Estimates, from a fitted model

Columns: ML-estimated forbidden gap [eV]; ML-estimated melting temperature T_m [K]; ML-estimated volume per atom [Å³]; ML-estimated bulk modulus [gigapascals]
Ca2BiPO6 is 3.78 1502 13.91 76
Dy2Pb2O7 is 2.79 1845 13.60 167
Rb2Sb6Se5.64S0.36 is 1.34 764 31.8 18.7
SrY2NiO5 is 2.47 2280 13.00 138
SrAg2SiSe4 is 1.60 1176 24.7 44.6
EuV2Mo0.2Bi0.8O8 is 2.52 1467 13.88 102
SrS0.9Se0.1 is 4.08 2379 27.5 54
N2TeSeOCl2 is 2.65 420 22.7 13.9
AgAl0.7Ga0.3Te2 is 1.85 1062 29.6 42.8
In0.05Ga3.95Cu2Te7 is 1.14 1070 28.2 40.9
PrYS3 is 2.28 1887 23.3 78
TiCuBi2O6 is 2.08 1354 13.05 78
Gd2BaS4 is 2.85 1956 25.5 63
Cs2Ge(YO3)2 is 4.94 1721 17.70 75
Hf0.67Zr0.33SiO4 is 7.11 2202 10.91 238
Cd0.07In0.93Te0.05As0.95 is 0.55 1102 28.1 58
Fe0.95AsGa0.05O is 0.53 1359 12.74 127
ScTi0.06AgP1.94Se6 is 1.43 1052 24.3 32.0
CuCr0.9Re0.1C4Ge4 is 1.48 1021 16.85 66
Mo0.9Si0.1Se2 is 1.46 1433 20.4 45.9
Ag2.27Ba6Sn4.73S16 is 2.00 1271 26.7 38.4
H5C11Se2 is 2.79 547 12.15 10.8
Pbcm Ce5As2O9Cl3 is 2.90 1693 17.06 83
Nb0.9Ta0.1Cu3Se4 is 2.21 1356 22.3 37.8
Cs2SiS3 is 3.86 993 32.9 16.1
Nb2Co2O7 is 2.31 1747 11.41 162
Ce4Te3O4 is 1.36 2097 22.2 68
Cs2KLaBr6 is 5.32 1014 41.7 13.5
Ge0.35Ca0.65Se is 1.99 1346 25.6 46.4
Ba2P2IrO9 is 1.68 1485 14.55 71
CuAl0.95Ga0.05Te2 is 2.05 1249 27.0 53
CeMg3As3 is 0.80 1603 23.8 55